Predictions of a model fitted to DFT for possibly hypothetical materials.

Within ML-r²SCAN+rVV10, amorphous Al51La49 oxynitride with 40% N (remark: a learned potential made the glass) is found to have a formation energy per atom of -2.6 eV atom⁻¹.

Within ML-r²SCAN+rVV10, amorphous Nb67W33 oxide (remark: a learned potential made the glass) is found to have a formation energy per atom of -2.6 eV atom⁻¹.

Within ML-r²SCAN+rVV10, amorphous B54La38Si8 oxide (remark: a learned potential made the glass) is found to have a formation energy per atom of -3.1 eV atom⁻¹.

glassy (SiO2)0.63(La2O3)0.178(Al2O3)0.11(Y2O3)0.082 was studied in ML-r²SCAN+rVV10 (remark: a learned potential made the glass), where its formation energy per atom equals -3.4 eV atom⁻¹.

Within ML-r²SCAN+rVV10, amorphous Li71Sc29 oxide (remark: a learned potential made the glass) is found to have a formation energy per atom of -2.8 eV atom⁻¹.

glassy (HfO2)0.491(La2O3)0.17(PbO)0.292(SiO2)0.047 was studied in ML-r²SCAN+rVV10 (remark: a learned potential made the glass), where its formation energy per atom equals -3.2 eV atom⁻¹.

Within ML-r²SCAN+rVV10, amorphous Sn60Co25Al15 oxide (remark: a learned potential made the glass) is found to have a formation energy per atom of -2.0 eV atom⁻¹.

Within ML-r²SCAN+rVV10, amorphous Ge44Ag22Al26S8 (remark: a learned potential made the glass) is found to have a formation energy per atom of -0.1 eV atom⁻¹.

a-Ca76Fe15P9 (at.%) was studied in ML-r2SCAN meta-GGA (remark: a learned potential made the glass), where its formation energy per atom equals -0.1 eV atom⁻¹.

Within ML-r²SCAN+rVV10, amorphous Al52Si41Zr7 oxide (remark: a learned potential made the glass) is found to have a formation energy per atom of -3.1 eV atom⁻¹.

a-Mo62Ta10B28 (at.%) was studied in ML-r2SCAN meta-GGA (remark: a learned potential made the glass), where its formation energy per atom equals 0.0 eV atom⁻¹.

glassy (Ga2O3)0.626(ZnO)0.374 was studied in ML-r²SCAN+rVV10 (remark: a learned potential made the glass), where its formation energy per atom equals -1.9 eV atom⁻¹.